Machine-learning estimates, not calculations

Crystal; Theory; Remark; Result
tetragonal MgH₂(110) on a cubic LaAlO₃(110) substrate; estimated r2SCAN+rVV10; -; work per unit area to separate the interface into two free surfaces 1.46 J/m^2
P-6m2 MoC(10-10) on P42/mnm IrO2(101); estimated r2SCAN+rVV10; -; work per unit area to separate the interface into two free surfaces 3.33 J/m^2
P-3m1 Ag2F(10-10) on Cmcm ZrSi2(010); estimated r2SCAN+rVV10; -; work per unit area to separate the interface into two free surfaces 2.87 J/m^2
tetragonal Mn₂Au(001) on an ε-Cu₁₅Si₄(100) substrate; estimated r2SCAN+rVV10; -; work per unit area to separate the interface into two free surfaces 2.94 J/m^2
MAX-phase Ti₂AlN(0001) on a cubic BeSe(110) substrate; estimated r2SCAN+rVV10; this method failed a lab check: work of separation; work per unit area to separate the interface into two free surfaces 2.36 J/m^2
tetragonal ZrSiS(001) on an orthorhombic Ba₂ZnBi₂(010) substrate; estimated r2SCAN+rVV10; this method failed a lab check: work of separation; work per unit area to separate the interface into two free surfaces 0.67 J/m^2
β-Ta₂N(10-10) on a rhombohedral KBrO₃(11-20) substrate; estimated r2SCAN+rVV10; this method failed a lab check: work of separation; work per unit area to separate the interface into two free surfaces 4.98 J/m^2
fcc Rh(110) on an orthorhombic SrBi₂Ta₂O₉(100) substrate; estimated r2SCAN+rVV10; this method failed a lab check: work of separation; work per unit area to separate the interface into two free surfaces 1.92 J/m^2
NaCl-type NdS(100) on a cubic ScB₁₂(100) substrate; estimated r2SCAN+rVV10; -; work per unit area to separate the interface into two free surfaces 1.94 J/m^2
P21/m HfS3(001) on P6322 BaAl2O4(0001); estimated r2SCAN+rVV10; -; work per unit area to separate the interface into two free surfaces 0.39 J/m^2
Fm-3m TaN(100) on Pm-3m FeNi3(100); estimated r2SCAN+rVV10; -; work per unit area to separate the interface into two free surfaces 3.46 J/m^2
L12 ScRh₃(110) on a hexagonal Zn(0001) substrate; estimated r2SCAN+rVV10; -; work per unit area to separate the interface into two free surfaces 3.65 J/m^2
Sr(111) on GaN(11−20) (wurtzite structure); estimated r2SCAN+rVV10; this method failed its lab check; reversible work per unit area to separate the interface into two free surfaces 1.7 J/m^2
ε-Cu₁₅Si₄(110) on a cubic LaCd(110) substrate; estimated r2SCAN+rVV10; -; work per unit area to separate the interface into two free surfaces 2.53 J/m^2
rhombohedral Ti₂O₃(01-12) on a hexagonal YCu₅(10-10) substrate; estimated r2SCAN+rVV10; -; work per unit area to separate the interface into two free surfaces 2.05 J/m^2
cubic NiAl(110) on a trigonal CaMg₂As₂(10-11) substrate; estimated r2SCAN+rVV10; this method failed a lab check: work of separation; work per unit area to separate the interface into two free surfaces 1.02 J/m^2